Approximate values: calculated results with some random noise added.

Applied to the 2D heterostructure HfS$_3$/SnS$_2$ (remark: this method failed a lab check: barrier for holes), approximate r²SCAN+rVV10 with HSE06 band edges gives the hole barrier from the lower sheet into the upper as -1.24 eV.
Note on the 2D heterostructure Mo$_{0.5}$W$_{0.5}$S$_2$/PtSeS (remark: this method failed a lab check: barrier for holes): hole barrier from the lower sheet into the upper with approximate r²SCAN+rVV10 with HSE06 band edges is -0.23 eV.
The approximate r²SCAN+rVV10 with HSE06 band edges functional places the hole barrier from the lower sheet into the upper for the 2D heterostructure CaFI/CdBr$_2$ (remark: this method failed a lab check: barrier for holes) at about -0.75 eV.
With exchange and correlation described by approximate r²SCAN+rVV10 with HSE06 band edges, the hole barrier from the lower sheet into the upper for the 2D heterostructure BiOCl/ScOBr (remark: this method failed a lab check: barrier for holes) is about 0.3 eV.
In this work, the hole barrier from the lower sheet into the upper for the 2D heterostructure HfS$_3$/GeS (remark: this method failed a lab check: barrier for holes) at the approximate r²SCAN+rVV10 with HSE06 band edges level is about 0.9 eV.
[approximate r²SCAN+rVV10 with HSE06 band edges] The hole barrier from the lower sheet into the upper for the 2D heterostructure In2Se3-tet/TeO$_2$ (remark: this method failed a lab check: barrier for holes) is about -1.58 eV.
The approximate r²SCAN+rVV10 with HSE06 band edges prediction for the hole barrier from the lower sheet into the upper of the 2D heterostructure PtSeS/MoSeTe (remark: this method failed a lab check: barrier for holes) is 0.76 eV.
The approximate r²SCAN+rVV10 with HSE06 band edges result for the hole barrier from the lower sheet into the upper of the 2D heterostructure PtSe$_2$/PtTeS (remark: this method failed a lab check: barrier for holes) is about -0.2 eV.
For the 2D heterostructure MoS$_2$/phosphorene (remark: this method failed a lab check: barrier for holes), the hole barrier from the lower sheet into the upper expected from approximate r²SCAN+rVV10 with HSE06 band edges is about 0.45 eV.
Using approximate r²SCAN+rVV10 with HSE06 band edges, we find that the hole barrier from the lower sheet into the upper for the 2D heterostructure SbI$_3$/MoTe$_2$ (remark: this method failed a lab check: barrier for holes) is about 1.3 eV.
For a system consisting of Bi2Te3 on PbI2 (remark: this method failed a lab check: barrier for holes), the approximate r²SCAN+rVV10 with HSE06 band edges hole barrier from the lower sheet into the upper is about -0.96 eV.
Based on approximate r²SCAN+rVV10 with HSE06 band edges, the hole barrier from the lower sheet into the upper for ZrSe2 on SnS2 (remark: this method failed a lab check: barrier for holes) is estimated at about -2.1 eV.
If you need the hole barrier from the lower sheet into the upper for the 2D heterostructure MoTeSe/PbI$_2$ (remark: this method failed a lab check: barrier for holes), approximate r²SCAN+rVV10 with HSE06 band edges gives -1.24 eV.
The approximate r²SCAN+rVV10 with HSE06 band edges prediction for the hole barrier from the lower sheet into the upper of the 2D heterostructure MoTeS/SnSe$_2$ (remark: this method failed a lab check: barrier for holes) is -0.7 eV.
The value we adopt for the approximate r²SCAN+rVV10 with HSE06 band edges hole barrier from the lower sheet into the upper of the 2D heterostructure antimonene/PtTe$_2$ (remark: this method failed a lab check: barrier for holes) is 0.44 eV.
Within the approximate r²SCAN+rVV10 with HSE06 band edges approximation, the hole barrier from the lower sheet into the upper for the 2D heterostructure LaOCl/CdBr$_2$ (remark: this method failed a lab check: barrier for holes) takes the value 0.17 eV.
For the 2D heterostructure WSeS/MoTe$_2$ (remark: this method failed a lab check: barrier for holes), the hole barrier from the lower sheet into the upper at the approximate r²SCAN+rVV10 with HSE06 band edges level of theory is 0.75 eV.
